A machine-learned model estimated all of the following values to approximate the stated functional; they are not calculations or measurements. Some random noise has been added.

For interstitial Cu neighboring interstitial Zn in 3C-GaP, the association energy (energy cost of separating the pair) for neutral pair from neutral constituents at the ML-hybrid DFT (HSE06) level of theory is about 0.6 eV.
What does ML-DFT (r2SCAN) give for the segregation energy per atom (most stable interface position minus a position inside the semiconductor) of carbon at an interstitial site at the plane of contact between LaZn and SiGe(110) (remark: an idealized interface)? -2.9 eV.
Evaluating the stepwise interstitial binding energy for the defect in germanium made by adding sulfur at an interstitial site to the vacancy-dopant cluster P3V (remark: all defects neutral) with ML-hybrid DFT (HSE06) gives 2.1 eV.
Turning to a complex of a Be atom occupying a Si lattice site and a vanadium atom occupying a Ge lattice site in zinc blende SiGe (alloy with ordered site occupancy), the ML-hybrid DFT (HSE06) binding energy E$_b$ (neutral defects, isolated defects minus complex) amounts to 1.2 eV.
For the binding energy (positive if they attract) (between neutral defects) for the (Sᵢ + Oᵢ) complex in α-germanium, the ML-hybrid DFT (HSE06) value is 0.8 eV.
The binding energy of the complex (isolated defects minus complex) for neutral defects that ML-hybrid DFT (HSE06) assigns to a Pd$_{i}$-W$_{Ge}$ pair in diamond-cubic Ge (Fd$\bar{3}$m, cubic) is 1.3 eV.
The short answer is that the ML-hybrid DFT (HSE06) pairing energy (neutral defects, energy cost of separating the pair) for interstitial Cl next to interstitial Na in diamond cubic Si (Fd-3m) is 1.4 eV.
With the ML-DFT (r2SCAN) functional, the segregation energy (final minus initial energy as the dopant leaves the semiconductor interior for the best interface site) for copper at an interstitial site at the boundary between SiGe(100) and a film of ReSi (remark: an idealized interface) works out to -2.1 eV.
At the ML-hybrid DFT (HSE06) level, the sequential binding energy (energy with which the preformed neutral cluster holds one further neutral interstitial) for the defect in Ge made by adding the carbon interstitial to a vacant site bordered by three In in substitutional positions is about 3.87 eV.
Using ML-hybrid DFT (HSE06), we find that the binding energy (neutral pair from neutral constituents, positive if bound) for the In_Si–Sb_Si complex in 3C-carborundum is about 1.9 eV.
Result for an interstitial sodium atom bound to the dopant-decorated vacancy InV in Si, ML-hybrid DFT (HSE06) level, capture energy (drop in energy on adding one neutral interstitial to the neutral cluster): about 1.68 eV.
Q: What is the ML-DFT (r2SCAN) segregation energy (energy change on moving the dopant from inside the semiconductor to its most stable interface site) for one ruthenium atom in an interstitial position where Sc meets Si(100) (remark: an idealized interface)? A: about -2.57 eV.
In ML-DFT (r2SCAN), the best-site segregation energy associated with substitutional indium on the Si site at the buried interface of TaPt3-covered Si(110) (remark: an idealized interface) is about -1.8 eV.
As for a Pd–Ru defect pair (Pd(i)–Ru(i)) in θ-Al2O3, the binding energy (positive if they attract) (between neutral defects) with ML-hybrid DFT (HSE06) comes out at 1.37 eV.
For a complex of a Be dopant on a Zn site and a Co dopant on a Zn site (Be_Zn–Co_Zn) in B4 zinc oxide, we find the ML-hybrid DFT (HSE06) complex binding energy (neutral pair from neutral constituents, positive means attraction) to be 1.2 eV.
Next is molybdenum-site strontium next to interstitial scandium in 2H-MoS2, where ML-hybrid DFT (HSE06) puts the binding energy (positive if they attract) (between neutral defects) at 2.00 eV.
